ML-r²SCAN+rVV10 predicts that a Bi(0001) contact to ZrS3 monolayer has an unrelaxed W_sep of 0.31 J/m^2.